Estimates, from a fitted model

# ML-estimated bandgap [electronvolts]; ML-estimated hardness [GPa]; ML-estimated thermal conductivity [W/(m K)]
Ge0.2S0.72Sr0.28Se0.8: 2.16, 1.73, 0.85
Li₂CdTe₄Ge (Pc): 1.14, 1.64, 1.71
Rb4HgI6: 3.20, 0.387, 0.401
Se₀.₉₁Te₀.₀₉: 1.67, 0.82, 0.99
Ga₀.₇In₀.₃Se: 1.70, 1.36, 3.32
La₁.₆Nd₀.₄GeI₂: 0.35, 1.59, 0.88
CsPbI₂.₁Cl₀.₉: 1.96, 0.467, 0.259
K₂HfCl₆: 5.06, 0.77, 1.06